Properties predicted by machine learning for real and hypothetical materials (not simulated directly).

We ran ML-r2SCAN with HSE06 band edges on a LaPd3/GaN (000-1) Schottky contact (remark: this method failed a lab check) and found that its Ec − EF at the interface is 1.7 eV.
When a Ru2P/InAlAs2 (001) Schottky contact is calculated with ML-r2SCAN with HSE06 band edges (remark: this method failed a lab check), the Ec − EF at the interface is 0.6 eV.
We ran ML-r2SCAN with HSE06 band edges on an Y2C/diamond (001) Schottky contact (remark: this method failed a lab check) and found that its Ec − EF at the interface is 4.2 eV.
When a TiSi2/CdTe (001) Schottky contact is calculated with ML-r2SCAN with HSE06 band edges (remark: this method failed a lab check), the Ec − EF at the interface is 0.4 eV.
We ran ML-r2SCAN with HSE06 band edges on a HfNi2Si2/β-Ga2O3 (-201) Schottky contact (remark: this method failed a lab check) and found that its Ec − EF at the interface is -0.2 eV.
We ran ML-r2SCAN with HSE06 band edges on a ZrSi2/AlGaN2 (0001) Schottky contact (remark: this method failed a lab check) and found that its Ec − EF at the interface is 1.1 eV.
We ran ML-r2SCAN with HSE06 band edges on TiSi2 on AlN(0001) (remark: this method failed a lab check) and found that its Ec − EF at the interface is 2.7 eV.
We ran ML-r2SCAN with HSE06 band edges on a NbCr2/AlN (000-1) Schottky contact (remark: this method failed a lab check) and found that its Ec − EF at the interface is 1.9 eV.
When a Sc5Si3/Si (111) Schottky contact is calculated with ML-r2SCAN with HSE06 band edges (remark: this method failed a lab check), the Ec − EF at the interface is 0.2 eV.
We ran ML-r2SCAN with HSE06 band edges on a Zr2Ni/AlP (001) Schottky contact (remark: this method failed a lab check) and found that its Ec − EF at the interface is 0.5 eV.
We ran ML-r2SCAN with HSE06 band edges on a RuZn3/InAs (001) Schottky contact (remark: this method failed a lab check) and found that its Ec − EF at the interface is -0.4 eV.
We ran ML-r2SCAN with HSE06 band edges on a NiB/AlAs (001) Schottky contact (remark: this method failed a lab check) and found that its Ec − EF at the interface is 0.9 eV.